Rough figures, taken from calculations and perturbed at random

Q: What does approximate HSE06 give for aluminum on the hafnium site paired with tantalum on the hafnium site in monoclinic HfO2 (remark: the host may rearrange around Al_Hf–Ta_Hf(+2); the host may rearrange around Al_Hf(+1))?
A: The binding energy for Al_Hf(+1) + Ta_Hf(+1) → Al_Hf–Ta_Hf(+2) is 0.13 eV.